Estimates for ideal, clean interfaces

Fm-3m TaN(100) on Fm-3m Li3Sb(100) was studied in surrogate r²SCAN+rVV10 (remark: this method failed a lab check: work of separation), where its ideal work of separation equals 1.1 J m⁻².
Within surrogate r²SCAN+rVV10, Cu2SnTe3 (010) on a Ga2Se3 (010) substrate (remark: this method failed a lab check: work of separation) is found to have an ideal work of separation of 0.4 J m⁻².
Within surrogate r²SCAN+rVV10, Pb (111) on a LaPO4 (010) substrate (remark: this method failed a lab check: a work of adhesion's change between two substrates) is found to have an ideal work of separation of 0.3 J m⁻².
Within surrogate r²SCAN+rVV10, Ru2Si (010) on a Ti2GaC (0001) substrate is found to have an ideal work of separation of 5.4 J m⁻².
Within surrogate r²SCAN+rVV10, NbPd3 (001) on a VNi3 (001) substrate is found to have an ideal work of separation of 5 J m⁻².
P63/mmc C(0001) on P3121 GaAsO4(0001) was studied in surrogate r²SCAN+rVV10 (remark: this method failed a lab check: work of separation), where its ideal work of separation equals 0.4 J m⁻².
Within surrogate r²SCAN+rVV10, Ni3Sn4 (20-1) on a Pt2Ge (10-11) substrate is found to have an ideal work of separation of 2.6 J m⁻².
Nb3Te (111) on an IrGe4 (10-10) substrate was studied in surrogate r²SCAN+rVV10, where its ideal work of separation equals 3.5 J m⁻².
P63/mmc TaS2(0001) on R-3m Bi(0001) was studied in surrogate r²SCAN+rVV10, where its ideal work of separation equals 0.5 J m⁻².
LaNi2 (110) on a PrB6 (111) substrate was studied in surrogate r²SCAN+rVV10, where its ideal work of separation equals 2.5 J m⁻².
Li (111) on a BaNiO3 (10-10) substrate was studied in surrogate r²SCAN+rVV10 (remark: this method failed a lab check: work of separation), where its ideal work of separation equals 2.1 J m⁻².
Pm-3m VTc(100) on Fm-3m YSb(100) was studied in surrogate r²SCAN+rVV10, where its ideal work of separation equals 3.7 J m⁻².
ThSe (100) on a MoSi2 (101) substrate was studied in surrogate r²SCAN+rVV10, where its ideal work of separation equals 2.4 J m⁻².
Ca3Ti2O7 (110) on a CaWO4 (001) substrate was studied in surrogate r²SCAN+rVV10, where its ideal work of separation equals 1 J m⁻².
Sn (110) on a RuSb2 (110) substrate was studied in surrogate r²SCAN+rVV10 (remark: this method failed a lab check: work of separation), where its ideal work of separation equals 1.3 J m⁻².
Pm-3n W(100) on R-3m BaGeF6(10-10) was studied in surrogate r²SCAN+rVV10 (remark: this method failed a lab check: work of separation), where its ideal work of separation equals 0.9 J m⁻².
Within surrogate r²SCAN+rVV10, MnPd (110) on an Ir2P (110) substrate is found to have an ideal work of separation of 3.6 J m⁻².
Within surrogate r²SCAN+rVV10, Pm-3m MgAg(100) on P42/mnm ZnSb2O6(100) (remark: this method failed a lab check: work of separation) is found to have an ideal work of separation of 3.1 J m⁻².
NbTe4 (100) on a FeRh (100) substrate was studied in surrogate r²SCAN+rVV10, where its ideal work of separation equals 2.2 J m⁻².
Within surrogate r²SCAN+rVV10, AlInP2 (001) [zincblende (100)] on a MgAl2O4 (100) substrate is found to have an ideal work of separation of 1.6 J m⁻².
P63/mmc Os(0001) on Fm-3m Rb2S(111) was studied in surrogate r²SCAN+rVV10 (remark: this method failed a lab check: work of separation), where its ideal work of separation equals 0.5 J m⁻².
ThNi2 (10-10) on a LaZn5 (0001) substrate was studied in surrogate r²SCAN+rVV10, where its ideal work of separation equals 3.7 J m⁻².
Mg (10-10) on an Ag3Sn (100) substrate was studied in surrogate r²SCAN+rVV10, where its ideal work of separation equals 1.7 J m⁻².
LaCu2 (10-10) on a LaCd (110) substrate was studied in surrogate r²SCAN+rVV10, where its ideal work of separation equals 2.3 J m⁻².